| Formula | Space group | Method | Result |
|---|---|---|---|
| intermetallic Cs2ScGa | P4/mmm, #123 | ML-DFT (r2SCAN) | lowest plasma frequency 0.90 eV |
| Br30Fr6In3K2Tl13 | C2/m, #12 | ML-r²SCAN+rVV10 | hole density of states mass 3.22 m_e |
| HfTi3Zr2N6 | C2/m | ML-DFT (r2SCAN) | highest plasma frequency 6.84 eV |
| palladium sulfide (Pd2S3) | Pmmn, #59 | ML-r²SCAN shifted to the HSE06 gap | direct absorption at 589 nm 6.5 per μm |